These calculated values have been blurred a little, so none is exact.

Q: What is the approximate r²SCAN segregation energy E_seg from the Si0.75Ge0.25 interior for substitutional Pb on Ge or Si sites at the Si0.75Ge0.25/Si(110) interface (1.19×10¹⁴/cm²) (remark: the alloy is an ordered stand-in)? A: -0.06 eV.
If you need the energy change on moving the impurity from bulk silicon to the interface for substitutional Be on Ge or Si sites at the Si0.5Ge0.5/Si(110) interface (1.19×10¹⁴/cm²) (remark: the alloy is an ordered stand-in), approximate r²SCAN gives about -0.6 eV.
When substitutional Bi on Ge or Si sites at the Ge/Si0.25Ge0.75(001) interface (0.79×10¹⁴/cm²) (remark: the alloy is an ordered stand-in) is treated with approximate r²SCAN, the energy change on moving the impurity from bulk germanium to the interface is 0.07 eV.
In approximate HSE06, the segregation energy E_seg from the AlAs interior associated with Fe in place of Al or Ga at the interface of AlAs on GaAs(001) (1.56×10¹⁴ per cm²) is about -0.05 eV.
Note that the approximate r²SCAN segregation energy E_seg from the In0.5Ga0.5P interior for Ga- or In-site Ge at the In0.5Ga0.5P-on-GaAs(001) interface (0.78×10¹⁴/cm²) is -0.17 eV.
The segregation energy E_seg from the AlN interior for P substituting for N at the AlN/GaN(0001) heterointerface (0.71×10¹⁴/cm²), according to approximate r²SCAN, is about -1.35 eV.
The approximate r²SCAN functional places the segregation energy E_seg from the In0.5Ga0.5P interior for B in place of Al, Ga or In at the interface of In0.5Al0.5P on In0.5Ga0.5P(001) (1.55×10¹⁴ per cm²) at about -0.01 eV.
Approximate r²SCAN predicts the energy change on moving the impurity from bulk silicon to the interface for substitutional Se on Ge or Si sites at the Ge/Si(001) interface (0.84×10¹⁴/cm²) to be about 0.05 eV.
